Gd6Cu23 (space group Fm-3m) | ML-r2SCAN | longitudinal sound speed 4.2 km/s
Al2Rh3Pt (space group R-3m) | ML-r2SCAN | longitudinal sound speed 5.6 km/s
Pd6CuSb2 (space group C2/m) | ML-r2SCAN | longitudinal sound speed 4.2 km/s
LaTa4V6C15 (space group P21/m) | ML-r2SCAN | longitudinal sound speed 7.4 km/s
TaCu3 (space group Pm-3m) | ML-r2SCAN | longitudinal sound speed 4.7 km/s
Y3IrPd2Pb3 (space group P-62m) | ML-r2SCAN | longitudinal sound speed 3.7 km/s
NaCaO(OH) (space group Cmcm) | ML-r2SCAN | longitudinal sound speed 6.2 km/s
Sc4ZnAl (space group C2/m) | ML-r2SCAN | longitudinal sound speed 6.1 km/s
LaGaAuPt2 (space group I-4m2) | ML-r2SCAN | longitudinal sound speed 3.4 km/s
BiCu7O12 (space group Im-3) | ML-r2SCAN+U | longitudinal sound speed 6.7 km/s
Be3Fe2Si3Rh2 (space group Immm) | ML-r2SCAN | longitudinal sound speed 7.4 km/s
Zn2Si2AsP3 (space group C2) | ML-r2SCAN | longitudinal sound speed 6.6 km/s
Zr3Al18InCu3 (space group P63/mmc) | ML-r2SCAN | longitudinal sound speed 6.2 km/s
La2ZnAu2 (space group C2/m) | ML-r2SCAN | longitudinal sound speed 3.0 km/s
ZrMg4Hf (space group R-3c) | ML-r2SCAN | longitudinal sound speed 4.9 km/s
Sc3AsSb2C2 (space group P3m1) | ML-r2SCAN | longitudinal sound speed 5.4 km/s